Provenance: each value below was estimated by a machine-learned model emulating the named method, and none was calculated or measured. Some random noise has been added.

Turning to a single Pt interstitial added to a vacancy with two Zn on neighbouring lattice sites in Ge, the surrogate HSE06 interstitial detachment energy (cost of moving the added interstitial far from the cluster, all species neutral) amounts to 3.5 eV.
The surrogate r2SCAN data give the best-site segregation energy for a single Sn atom replacing Ge at the interface of Ge(111) with an overlayer of Os (remark: an idealized interface) as -0.18 eV.
In the surrogate HSE06 description of Si (Fd-3m) containing Pt at an interstitial site attached to a vacancy whose nearest neighbours include two Ge, the interstitial binding energy (relative to the existing neutral cluster and a distant neutral interstitial, positive if bound) is 4.9 eV.
Here the dopant segregation energy (best interface site relative to the semiconductor interior, negative if the interface is preferred) for one Pd atom in an interstitial position at the junction of TaB and SiGe(110) (remark: an idealized interface) is given by surrogate r2SCAN as -1.1 eV.
We report the surrogate HSE06 neutral complex binding energy for one Hf atom in place of a host Ge atom in the first coordination shell of an extra F atom between lattice sites in Ge as 2.24 eV.
For an overlayer of Pt(001) on rutile-type IrO2(110) with Cr at 10.0 atoms per nm² at the buried interface (remark: this method has passed no lab check, and failed one on pairs that react), the relaxed adhesion energy (work per area to split the interface, minimized over which surface keeps the impurity) expected from surrogate r2SCAN+rVV10 is 4.57 J/m².
Going by surrogate r2SCAN, the solute segregation energy (energy with the dopant at its preferred interface site less that with it in the semiconductor) for the Nb interstitial in the interfacial region of NiSi/SiGe(110) (remark: an idealized interface) should be -1.9 eV.
According to surrogate HSE06, the binding energy (separated minus paired, all defects neutral) for the F interstitial and a single Cl atom replacing Sb on neighbouring sites in zinc-blende GaSb equals 2.1 eV.
According to surrogate r2SCAN, the interfacial segregation energy for V3Si on Si(110) with Se on a host lattice site at the interface (remark: an idealized interface) equals -1.3 eV.
If surrogate HSE06 is used for the Ni_i defect taken up by the V_In defect in bixbyite In2O3, the resulting binding energy (neutral pair relative to its separate neutral parts, positive if bound) is about 6.9 eV.
Within surrogate HSE06, the binding energy (cost of moving the two defects far apart, all species neutral) for the first-neighbour pair formed by Br on the As sublattice and N at an interstitial site in AlAs (F-43m) comes to 2.0 eV.
If you need the binding energy (drop in energy from two distant neutral defects to one neutral pair) for the nearest-neighbour configuration of the Ge_Si substitutional defect and the Pt_Si substitutional defect in Si (Fd-3m), surrogate HSE06 gives about -0.29 eV.
If surrogate HSE06 is used for a pair of adjacent defects in fluorite CaF2 comprising Br occupying one F site and an extra Mo atom between lattice sites, the resulting binding energy (energy released when two neutral defects form a neutral pair) is about 0.0 eV.
We report the surrogate HSE06 neutral binding energy (referenced to the two isolated neutral defects, positive if pairing is favoured) for the Mo_Y substitutional defect and a single O vacancy on neighbouring sites in Y2O3 (Ia-3) as about 0.6 eV.
Our surrogate r2SCAN estimate of the dopant segregation energy for NiGe (MnP type) on Si(111) with the Hf_i defect at the interface (remark: an idealized interface) is -2.0 eV.
Result for a vacant site bordered by one Zn and two N in substitutional positions in germanium (remark: all defects neutral), surrogate HSE06 level, cumulative binding energy: 4.10 eV.
